Learned estimates of DFT results (not simulated directly):

Task: estimate the ML-r2SCAN with HSE06 band edges result for Al vacancy in BaAlTaO5 in C2/c (in the growth that favours it most) (remark: further charges may be stable).
Answer: formation energy for EF in the middle of the band gap 2.4 eV

Task: estimate the ML-r2SCAN with HSE06 band edges result for Sn on Na's site in KNa2BO3 in Pmmn (in the growth that favours it most) (remark: further charges may be stable).
Answer: formation energy for EF in the middle of the band gap 1.8 eV

Q: What does ML-r2SCAN with HSE06 band edges give for N substituting for O (NO) in titanium(IV) oxide in No. 225 (defect formation energy minimized over growth conditions) (remark: further charges may be stable)?
A: The formation energy for EF in the middle of the band gap is 2.2 eV.

Q: What does ML-r2SCAN with HSE06 band edges give for La substituting for Ca (LaCa) in monocalcium silicate in No. 15 (defect formation energy minimized over growth conditions) (remark: further charges may be stable)?
A: The formation energy for EF in the middle of the band gap is -0.9 eV.